Machine-learning estimates, not calculations

Q: What does estimated r2SCAN+rVV10 give for Pm-3m TiRe (111) on R-3m KNdTe2 (0001) (remark: this method failed a lab check: work of separation)?
A: The work of separation W_sep is 0.79 J/m2.

Q: What does estimated r2SCAN+rVV10 give for P6_3/mcm Zr5Si3 (0001) on Fm-3m Li3Sb (111) (remark: this method failed a lab check: work of separation)?
A: The work of separation W_sep is 1.6 J/m2.

Task: estimate the estimated r2SCAN+rVV10 result for Fm-3m Au (100) on Pm-3m Ba3SnO (100).
Answer: work of separation W_sep 1.98 J/m2

Q: What does estimated r2SCAN+rVV10 give for Pm-3m Pd3Sn (110) on Pm-3m Na3OCl (110) (remark: this method failed a lab check: work of separation)?
A: The work of separation W_sep is 1.03 J/m2.

Q: What does estimated r2SCAN+rVV10 give for P6_3/m Nb3Te4 (10-10) on Pnma Ba3GeO (010) (remark: this method failed a lab check: work of separation)?
A: The work of separation W_sep is 1.02 J/m2.

Q: What does estimated r2SCAN+rVV10 give for Fm-3m K2PdCl6 (111) on P6_3/mmc BN (0001)?
A: The work of separation W_sep is 0.32 J/m2.

Task: estimate the estimated r2SCAN+rVV10 result for P4/mbm V3B2(100) on P42/mnm MoO2(101).
Answer: work of separation W_sep 3.66 J/m2

Task: estimate the estimated r2SCAN+rVV10 result for I4_1md TaAs (101) on R-3m Bi (01-12).
Answer: work of separation W_sep 1.61 J/m2

Task: estimate the estimated r2SCAN+rVV10 result for P4/mmm MnAl (001) on Pca2_1 ZrO2 (110) (remark: this method failed a lab check: work of separation).
Answer: work of separation W_sep 1.91 J/m2

Q: What does estimated r2SCAN+rVV10 give for Pm-3m ZrIr3(111) on I41/amd BaCu2O2(100) (remark: this method failed a lab check: work of separation)?
A: The work of separation W_sep is 1.95 J/m2.

Q: What does estimated r2SCAN+rVV10 give for P4_2/ncm AuBr (001) on P4_2/mnm MnO2 (100)?
A: The work of separation W_sep is 0.32 J/m2.

Task: estimate the estimated r2SCAN+rVV10 result for P6_3/mmc Co (10-10) on I-42d SiO2 (100) (remark: this method failed a lab check: work of separation).
Answer: work of separation W_sep 1.97 J/m2